Estimated by a model fitted to DFT

With ML-HSE06, we obtain for the complex formed by a lanthanum dopant on a hafnium site and interstitial chromium in monoclinic HfO2 (remark: shallow levels aren't counted) a (2−/3−) CTL above the VBM of 5.68 eV.
With ML-HSE06, we obtain for Sb on C's site next to interstitial O in 4H-SiC (P63mc) (remark: shallow levels aren't counted) a (1+/1−) CTL above the VBM of 1.93 eV.